ML estimates for possibly hypothetical materials

Rb$_2$CoBr$_4$ [Pnma, #62] by ML-r2SCAN+U+rVV10 => volume 34.4 Å³/atom
Nb3MoPdHg3Ir2 [P-3m1] by ML-r2SCAN => volume 17.8 Å³/atom